To the reader: each result here is what a machine-learned model estimates the named functional would give, not a calculation or measurement. Some random noise has been added.

We consider a vacancy with two Ga and two As on neighbouring lattice sites in diamond-cubic Ge (Fd-3m), for which the estimated HSE06 total association energy (energy released when the vacancy and all dopants come together, all species neutral) is 4.0 eV.
Note that the estimated HSE06 binding energy Eb (neutral defects, positive means attraction) for the tellurium-aluminum pair (Te_F–Al_Ca) in fluorite CaF₂ is 6.1 eV.
Estimated r2SCAN puts the interface segregation energy (referenced to the dopant inside the semiconductor, negative if the best interface site attracts it) for Co on Si(100) with an extra carbon atom between lattice sites at the interface (remark: an idealized interface) at about -0.8 eV.
As for a vacancy decorated with one In and two P on adjacent substitutional sites in diamond-cubic Ge (Fd-3m) (remark: all defects neutral), the total cluster binding energy with estimated HSE06 comes out at 3.7 eV.
